Sr2Zn3AlGe4 (P-4m2), (112) surface by ML-RPBE => ΔE_N (RPBE) 0.14 eV
(111) CaPd2Pt10Sn3 surface (P4/mmm) by ML-RPBE => OH adsorption energy (RPBE) 0.03 eV
(10-1) Y3Pd4Al7 surface (C2/m) by ML-RPBE => ΔE_H (RPBE) -0.44 eV
(01-13) Sc2Mg3N surface (P-3m1) by ML-r2SCAN => meta-GGA (r2SCAN) adsorption energy for *H -0.98 eV